crystal  space group  case  method  result
VMgO3  P-3m1, #164  -  ML-r2SCAN  tensile modulus 169 GPa
GaNb2Ge2  Immm, #71  -  ML-r2SCAN  tensile modulus 217 GPa
PtCs4S  P4/mmm, #123  -  ML-r2SCAN  m_h* (∥ c) 9 m0
RhMnSrO6  P312, #149  -  ML-r2SCAN  cell volume per atom 13 Å^3/atom
K2FrAs  Fm-3m, #225  -  ML-HSE06  predicted smallest direct gap including spin–orbit coupling (SOC) 1.2 eV
In2PdIrBa  P4/nmm, #129  -  ML-r2SCAN  density ρ 9 g cm⁻³
MgSr2BaGe2O8  P-3m1, #164  at 300 K  ML-r2SCAN  median heat-carrier MFP 4 nm
Pd3Sn2Si5  Ibam, #72  -  ML-r2SCAN  ω_p,min 2.9 eV
Zn3Al2SeS5  R3  at 300 K  ML-r2SCAN  50% thermal conductivity accumulation frequency 40 cm⁻¹
La31CoN32  Pm-3m, #221  -  ML-r2SCAN  maximum atomic magnetic moment μ_max 2.0 μB
TcIrMg2O6  P-1, #2  at 300 K  ML-r2SCAN  lattice heat diffusivity 2.5 mm²/s
SnZn2La5  I4/mcm, #140  -  ML-r2SCAN  hydrostatic bulk modulus 41 GPa
VPdSe4  P-3m1, #164  -  ML-r2SCAN  interband contribution to ε_2 at 0.75 eV 26
Sc2CoMn2S6  C2/m, #12  -  ML-r2SCAN shifted to the HSE06 gap  n (E ∥ c, λ = 589 nm) 3.3
PdSiF6  P-31c, #163  -  ML-r2SCAN shifted to the HSE06 gap  n (E ∥ c, λ = 589 nm) 1.5
FrAs4O6Cl  P3, #143  -  ML-r2SCAN+rVV10 shifted to the HSE06 gap  limiting efficiency of a 0.5-micrometre-thick solar cell based on the direct absorption spectrum 0 %
Ga5Rh2Sr  Immm, #71  -  ML-r2SCAN  average sound velocity 2.3 km/s
Au2SnZr7Te2  I4/mmm, #139  -  ML-r2SCAN  interband contribution to ε_2 at 5 eV 9
Hf3TaN2  P63/mmc  -  ML-r2SCAN  interband contribution to ε_2 at 3 eV 13
Lu5Tc2C7  Cmmm  -  ML-r2SCAN  reflectivity at the dip 39 %
PdRhRuTa  Pmmm, #47  -  ML-r2SCAN  ε_1 at 633 nm 12
PtTi4(AsO4)6  P-1  -  ML-r2SCAN+U  tensile modulus 100 GPa
AgAlBaGe3  Fmmm, #69  -  ML-r2SCAN  average sound velocity 2.4 km/s
RbSbH2Cl8  P-1, #2  -  ML-r2SCAN+rVV10 shifted to the HSE06 gap  predicted absorption threshold measured from the band-gap energy 0.18 eV